Rough figures, taken from calculations and perturbed at random

polar orthorhombic HfO$_2$ (Pca2$_1$), C$_{\mathrm{O}}$-La$_{\mathrm{Hf}}$ complex; approximate HSE06 hybrid DFT; association energy (C$_{\mathrm{O}}$ (q = -1) + La$_{\mathrm{Hf}}$ (q = -1) ⇌ (C$_{\mathrm{O}}$–La$_{\mathrm{Hf}}$) (q = -2), positive = bound): 0.14 eV